Estimates, from a fitted model

Each compound, then its ML-estimated band gap [eV]
Rb0.99K0.01Na8Ga3P6, 1.63
Ge0.99Sn0.01Se, 1.15
HoFe0.9Cr0.1O3, 2.05
Sr2Sb2Te3O2, 1.09
SrSe2.88Ti0.12, 1.37
BN0.9Pt0.1, 4.03
FeGa2.49Si0.51, 0.46
Cs4CuBi2Cl12, 2.06
Mg3Ir2O7, 0.63
Li0.5Ge0.97Si0.03Pb1.75S4, 2.05
KYO2, 6.05
Al0.93In0.07As, 2.23
Li5RbSe3, 3.40
H7SeIO10, 4.01
Cd0.1Mg0.9Te, 3.12
K1.94Li0.06La2Sb2S9, 2.18
Lu0.25Yb0.75VO4, 3.70
Ba6Ga2GeSe11, 2.11
Sr4PrB3O10, 5.67
In0.85Sn0.15Bi2Te4, 0.32
Al2Ag2Te3Se, 2.21
Zn0.94Cu0.06O, 3.07
ditin trioxide (Sn2O3), 2.54
NiY2S4, 1.30